Surrogate-model predictions

Within ML-predicted HSE06, a pair made of a Li interstitial defect and a Mn interstitial defect in gallium(III) phosphide (remark: shallow levels aren't counted) is found to have a transition level above valence band (+2/+1) of 0.94 eV. Cu on La's site next to Se on O's site in hexagonal La2O3 (P-3m1) was studied in ML-HSE06 (remark: shallow levels aren't counted), where its transition level above valence band (+4/+2) equals 1.19 eV. A pair made of a Li substitutional on Al and a Zr substitutional on Al in sapphire (aluminium oxide) was studied in surrogate HSE06 (remark: shallow levels aren't counted), where its transition level above valence band (0/-1) equals 1.09 eV. A pair made of a Be substitutional on Ge and a S substitutional on O in rutile germanium oxide was studied in estimated HSE06 (remark: shallow levels aren't counted), where its transition level above valence band (-1/-2) equals 2.17 eV. Within ML-predicted HSE06, a pair made of a P substitutional on O and a W substitutional on Hf in monoclinic hafnium dioxide (remark: shallow levels aren't counted) is found to have a transition level above valence band (+5/+1) of 1.82 eV. A pair made of a H interstitial defect and an O interstitial defect in zinc blende boron arsenide was studied in surrogate HSE06 (remark: shallow levels aren't counted), where its transition level above valence band (+1/0) equals 0.81 eV. Within surrogate HSE06, S on N's site next to Se on N's site in wurtzite AlN (P63mc) (remark: shallow levels aren't counted) is found to have a transition level above valence band (+1/0) of 5.08 eV. Within surrogate HSE06, Li on Sc's site next to Si on Sc's site in cubic Sc2O3 (Ia-3) (remark: shallow levels aren't counted) is found to have a transition level above valence band (+1/-1) of 1.14 eV. Within ML-HSE06, a pair made of an Ag substitutional on Ga and a N interstitial defect in gallium(III) arsenide (remark: shallow levels aren't counted) is found to have a transition level above valence band (-1/-2) of 1.07 eV. Within estimated HSE06, a pair made of a Be substitutional on Ga and a Cr interstitial defect in beta-gallia (remark: shallow levels aren't counted) is found to have a transition level above valence band (+1/0) of 3.45 eV. Within estimated HSE06, Mg on Mo's site next to Mg on Mo's site in 2H-MoS2 (P63/mmc) (remark: shallow levels aren't counted) is found to have a transition level above valence band (-1/-2) of 0.68 eV. Within estimated HSE06, a pair made of a K substitutional on Si and a Sb substitutional on Si in zinc blende Si0.5Ge0.5 (modeled as an ordered alloy) (remark: shallow levels aren't counted) is found to have a transition level above valence band (0/-1) of 0.66 eV.